Predictions of a model fitted to DFT for possibly hypothetical materials (not first-principles results).

[ML-DFT-r2SCAN] MgThN2 in Pnma, at 300 K: median group velocity vg of the heat carriers = 2.76 km s⁻¹
[ML-r2SCAN+rVV10] barium lanthanum indium selenide Ba₃LaInSe₆ in R3̄c, for T = 300 K: median group velocity vg of the heat carriers = 1.87 km s⁻¹
[ML-r2SCAN+U] BaFe(CO₃)₂ in Cm, for T = 300 K: median group velocity vg of the heat carriers = 2.41 km s⁻¹
[ML-DFT-r2SCAN] scandium fluoride (ScF₃) in Pnma, for T = 300 K: median group velocity vg of the heat carriers = 3.03 km s⁻¹
[ML-r2SCAN+U] hafnium technetium tin oxide HfTc₂SnO₈ in Cc, for T = 300 K: median group velocity vg of the heat carriers = 3.29 km s⁻¹
[ML-r2SCAN+U] CuGe(BO₃)₂ in R3̄, for T = 300 K: median group velocity vg of the heat carriers = 4.18 km s⁻¹
[ML-DFT-r2SCAN] KLi₆(BO₃)₂F in Pnma, for T = 300 K: median group velocity vg of the heat carriers = 2.49 km s⁻¹
[ML-DFT-r2SCAN] B₃O₃N in R3̄m, for T = 300 K: median group velocity vg of the heat carriers = 5.92 km s⁻¹
[ML-r2SCAN+rVV10] LiYSe2 in C2/c, at 300 K: median group velocity vg of the heat carriers = 2.28 km s⁻¹
[ML-DFT-r2SCAN] neodymium copper antimonide Nd₃Cu₃Sb₄ in I4̄3d, for T = 300 K: median group velocity vg of the heat carriers = 2.25 km s⁻¹
[ML-DFT-r2SCAN] RbGd₂TcAg₆O₇F₄ in Pnma, for T = 300 K: median group velocity vg of the heat carriers = 1.45 km s⁻¹
[ML-DFT-r2SCAN] lithium rhodium sulfide LiRhS₂ in R3̄m, for T = 300 K: median group velocity vg of the heat carriers = 3.13 km s⁻¹
[ML-r2SCAN+rVV10] strontium tin sulfide SrSnS₂ in Pmc2₁, for T = 300 K: median group velocity vg of the heat carriers = 1.92 km s⁻¹
[ML-DFT-r2SCAN] thallium(I) phosphate (Tl₃PO₄) in P6₃, for T = 300 K: median group velocity vg of the heat carriers = 1.152 km s⁻¹
[ML-DFT-r2SCAN] MgHgGe2P4 in I-4, at 300 K: median group velocity vg of the heat carriers = 2.26 km s⁻¹
[ML-DFT-r2SCAN] NaZn₅SiP₅ in I4̄2d, for T = 300 K: median group velocity vg of the heat carriers = 2.69 km s⁻¹
[ML-r2SCAN+U] lanthanum tungsten oxide La₂W₂O₉ in P2₁/c, for T = 300 K: median group velocity vg of the heat carriers = 2.10 km s⁻¹
[ML-r2SCAN+U] calcium cadmium cobalt oxide CaCd₁₄CoO₁₆ in P4/mmm, for T = 300 K: median group velocity vg of the heat carriers = 2.70 km s⁻¹
[ML-DFT-r2SCAN] AgRhO2 in R-3m, at 300 K: median group velocity vg of the heat carriers = 3.34 km s⁻¹
[ML-DFT-r2SCAN] strontium yttrium gallium sulfide Sr₂YGaS₅ in Cmc2₁, for T = 300 K: median group velocity vg of the heat carriers = 2.24 km s⁻¹
[ML-DFT-r2SCAN] Dy₂B₄O₉ in P1̄, for T = 300 K: median group velocity vg of the heat carriers = 3.31 km s⁻¹
[ML-r2SCAN+rVV10] potassium platinum sulfide K₂PtS₂ in Immm, for T = 300 K: median group velocity vg of the heat carriers = 2.35 km s⁻¹
[ML-DFT-r2SCAN] TmAsS₂ in Pnma, for T = 300 K: median group velocity vg of the heat carriers = 2.02 km s⁻¹
[ML-r2SCAN+U] magnesium manganese tungsten oxide Mg₂MnWO₆ in P2₁/c, for T = 300 K: median group velocity vg of the heat carriers = 3.06 km s⁻¹